# Properties predicted by machine learning for known or invented materials

ML-r2SCAN+U+rVV10 run on monoclinic Li6Mn2O7 (C2/c) finished: bulk modulus K = 119 GPa
ML-r²SCAN run on a-ZrO2 with a crystalline Hf3NbMg4 overlayer (remark: a learned potential made the glass; this method failed a lab check) finished: eWF = 3.56 eV
ML-HSE06+SOC run on AlAs0.875Sb0.125/Zn0.375Cd0.25Mg0.375S on AlP0.375Sb0.625(110) (remark: this method failed a lab check) finished: conduction band offset Ec(Zn0.375Cd0.25Mg0.375S) − Ec(AlAs0.875Sb0.125) = -0.43 eV
ML-HSE06+SOC run on InAs/InGaSb (43.75% In) heterojunction (substrate: InP(001)) (remark: this method failed a lab check) finished: conduction band offset Ec(In0.4375Ga0.5625Sb) − Ec(InAs) = 0.81 eV